Q: What does ML-BEEF-vdW, on RPBE's structures give for the (110) Al₂Li₆Mg surface in Pnnm?
A: The adsorption energy ΔE_H calculated with the BEEF-vdW functional is -0.41 eV.

Q: What does ML-DFT (r2SCAN) give for a neutral Ba vacancy in BaZn7Cu6RuAu4 in Cmm2 (Ba-rich)?
A: The E_form is 3.25 eV.

Task: estimate the ML-r2SCAN+rVV10 result for CuScSe₂ in P4/ncc.
Answer: bulk modulus B 76 GPa

Q: What does ML-r2SCAN+rVV10 give for Br₂₄Cl₅Cs₈Cu₃NpSb₄ in P-1?
A: The CBM effective mass is 10.0 mₑ.

Q: What does ML-DFT (r2SCAN) give for crystalline HfZrN₂ in contact with ZrO₂ (remark: a learned potential made the glass)?
A: The rigid work of separation is 2.41 J/m2.

Q: What does ML-DFT (r2SCAN) give for Mg₂Ni₁₆Y₃Zn₄ in Cmcm?
A: The bulk modulus B is 141 GPa.

Task: estimate the ML-r2SCAN+rVV10 result for HfSe2I2 in C2/m.
Answer: estimated bandgap 1.35 eV

Q: What does ML-r2SCAN+rVV10 give for amorphous Zn71Ga19Al10 oxide (remark: a learned potential made the glass)?
A: The Young's modulus is 94 GPa.

Q: What does ML-r2SCAN+U give for a neutral O vacancy in Na4LaAlFe2O8 in C2 (O-rich)?
A: The E_form is 4.52 eV.

Q: What does ML-r2SCAN+rVV10 with HSE06 band edges give for La(001) on CaF2(111) (fluorite structure)?
A: The Φ_Bn is 1.89 eV.

Q: What does ML-HSE06 + spin-orbit coupling give for the InAs₀.₇₅P₀.₂₅/In₀.₅Ga₀.₅As interface, coherently strained to (001)-oriented GaAs (remark: this method failed a lab check)?
A: The band offset VBM(InAs₀.₇₅P₀.₂₅) − VBM(In₀.₅Ga₀.₅As) is 0.04 eV.

Q: What does ML-r2SCAN+rVV10 give for a film of orthorhombic AgCu₂PS₄(110) on rhombohedral Ga₂O₃(01-12) (remark: this method failed a lab check)?
A: The W_sep is 0.58 J/m2.